Estimates for ideal, clean interfaces

tetragonal Nb3B2(110) on tetragonal AuI(001)
functional: ML-estimated r²SCAN+rVV10
remark: this method failed a lab check: work of separation
ideal work of separation (W_sep): 1.56 J m⁻²

orthorhombic AuSn4(110) on hexagonal Co(10-11)
functional: ML-estimated r²SCAN+rVV10
ideal work of separation (W_sep): 2.77 J m⁻²

hexagonal GaN(10-10) on monoclinic YTaO4(010)
functional: ML-estimated r²SCAN+rVV10
ideal work of separation (W_sep): 1.53 J m⁻²

Fm-3m NaBr(110) on Pnma SrSnO3(001)
functional: ML-estimated r²SCAN+rVV10
ideal work of separation (W_sep): 0.95 J m⁻²

CrB-type NiB(111) on monoclinic CuAl(10-1)
functional: ML-estimated r²SCAN+rVV10
ideal work of separation (W_sep): 2.62 J m⁻²

α-Ta(110) on cubic HfB12(110)
functional: ML-estimated r²SCAN+rVV10
ideal work of separation (W_sep): 5.83 J m⁻²

P-6m2 WC(10-10) on I-4 Cu2ZnGeTe4(001)
functional: ML-estimated r²SCAN+rVV10
remark: this method failed a lab check: work of separation
ideal work of separation (W_sep): 1.17 J m⁻²

Pmmn Cu3Ge(100) on P-62m Pt2Ge(10-10)
functional: ML-estimated r²SCAN+rVV10
ideal work of separation (W_sep): 2.86 J m⁻²

fcc Pb(100) on hexagonal Ta2GaC(0001)
functional: ML-estimated r²SCAN+rVV10
ideal work of separation (W_sep): 2.54 J m⁻²

fcc Cu(111) on A15 Nb3Te(100)
functional: ML-estimated r²SCAN+rVV10
ideal work of separation (W_sep): 3.03 J m⁻²

hexagonal WC(11-20) on tetragonal TiAl(101)
functional: ML-estimated r²SCAN+rVV10
ideal work of separation (W_sep): 5.42 J m⁻²

hexagonal TaB2(10-11) on trigonal CaMg2Bi2(0001)
functional: ML-estimated r²SCAN+rVV10
remark: this method failed a lab check: work of separation
ideal work of separation (W_sep): 1.32 J m⁻²

pyrochlore Bi2Ru2O7(111) on rhombohedral BaNiF6(11-20)
functional: ML-estimated r²SCAN+rVV10
remark: this method failed a lab check: work of separation
ideal work of separation (W_sep): 1.64 J m⁻²

bcc Nb(110) on perovskite Ti3AlN(100)
functional: ML-estimated r²SCAN+rVV10
ideal work of separation (W_sep): 3.62 J m⁻²

TaN(10-10) (P-6m2) on TiO2(110) (P4_2/mnm)
functional: ML-estimated r²SCAN+rVV10
remark: this method failed a lab check: work of separation
ideal work of separation (W_sep): 1.2 J m⁻²

I-42d MgGeAs2(110) on I4/mmm Ba2ZnN2(001)
functional: ML-estimated r²SCAN+rVV10
ideal work of separation (W_sep): 0.74 J m⁻²

Pnma SrZrO3(010) on Pa-3 RuSe2(100)
functional: ML-estimated r²SCAN+rVV10
ideal work of separation (W_sep): 0.77 J m⁻²

δ-Ni2Si(101) on AlB2-type ThNi2(0001)
functional: ML-estimated r²SCAN+rVV10
ideal work of separation (W_sep): 4.28 J m⁻²

SrVO3(110) with an Y(0001) overlayer
functional: ML-estimated r²SCAN+rVV10
remark: this method has passed no lab check, and failed one on pairs that react
separation work: 2.71 J m⁻²

YTaO4(−111) with an Y(0001) overlayer
functional: ML-estimated r²SCAN+rVV10
remark: this method failed a lab check: a work of adhesion's change between two substrates
separation work: 1.87 J m⁻²

tetragonal TiAlN2(001) [rock salt (100)] on cubic CoCr2O4(100)
functional: ML-estimated r²SCAN+rVV10
remark: this method failed a lab check: work of separation
ideal work of separation (W_sep): 3.61 J m⁻²

cubic LaTe(100) on hexagonal InGaO3(10-12)
functional: ML-estimated r²SCAN+rVV10
remark: this method failed a lab check: work of separation
ideal work of separation (W_sep): 2.47 J m⁻²

tetragonal VNi3(001) on body-centered tetragonal In(001)
functional: ML-estimated r²SCAN+rVV10
ideal work of separation (W_sep): 2.88 J m⁻²

monazite-type LaVO4(001) on monoclinic PbTi3O7(001)
functional: ML-estimated r²SCAN+rVV10
ideal work of separation (W_sep): 1.25 J m⁻²

orthorhombic Hf3AlN(001) on monoclinic LaNbO4(110)
functional: ML-estimated r²SCAN+rVV10
remark: this method failed a lab check: work of separation
ideal work of separation (W_sep): 1.37 J m⁻²

Fm-3m YH2(110) on R-3c LaAlO3(10-11)
functional: ML-estimated r²SCAN+rVV10
remark: this method failed a lab check: work of separation
ideal work of separation (W_sep): 1.46 J m⁻²

orthorhombic PdGe(011) on hexagonal Re(10-10)
functional: ML-estimated r²SCAN+rVV10
ideal work of separation (W_sep): 3.2 J m⁻²

I-4 BPO4(100) on Pnma BiF3(010)
functional: ML-estimated r²SCAN+rVV10
ideal work of separation (W_sep): 0.93 J m⁻²

1T-PtTe2(0001) on monoclinic Ni3Sn4(20-1)
functional: ML-estimated r²SCAN+rVV10
ideal work of separation (W_sep): 1.02 J m⁻²

monoclinic Ni5Ge3(100) on cubic InAs(110)
functional: ML-estimated r²SCAN+rVV10
remark: this method failed a lab check: work of separation
ideal work of separation (W_sep): 1.89 J m⁻²

CuZn(110) on B-ended Mo2B(001) (CuAl2 structure)
functional: ML-estimated r²SCAN+rVV10
remark: this method has passed no lab check, and failed one on pairs that react
separation work: 3.16 J m⁻²

monoclinic As2S3(010) on trigonal BaMg2P2(0001)
functional: ML-estimated r²SCAN+rVV10
ideal work of separation (W_sep): 0.51 J m⁻²